Source of all values: a machine-learned model estimating the named method's output, not calculations or measurements. Some random noise has been added.

Within the surrogate r2SCAN approximation, the dopant segregation energy (best interface site relative to the semiconductor interior, negative if the interface is preferred) for an interface between Sn and Ge(001) containing substitutional Se on the Ge site (remark: an idealized interface) takes the value -1.5 eV.
Turning to Cl at an interstitial site at an interface site in the Au/Ge(110) stack (remark: an idealized interface), the surrogate r2SCAN segregation energy amounts to -2.61 eV.
With surrogate r2SCAN, the best-site segregation energy (interface minus semiconductor interior) for the Hf interstitial in the interfacial region of La/Si(110) (remark: an idealized interface) is -2.2 eV.
As for Be occupying one Si site at the buried interface of V3Ge-covered SiGe(001) (remark: an idealized interface), the segregation energy with surrogate r2SCAN comes out at -1.0 eV.
In surrogate r2SCAN, the bulk-to-interface segregation energy associated with a single Mg atom replacing Si at an interface site in the ZrRh3 (relaxed from COD 1539035)/Si(001) stack (remark: an idealized interface) is -2.6 eV.
We consider an extra Mo atom between lattice sites in the interfacial region of YSi/SiGe(110) (remark: an idealized interface), for which the surrogate r2SCAN interfacial dopant segregation energy is -1.7 eV.
The surrogate r2SCAN bulk-to-interface segregation energy for the V3Rh/Ge(111) heterointerface hosting interstitial Au (remark: an idealized interface) is about -3.1 eV.
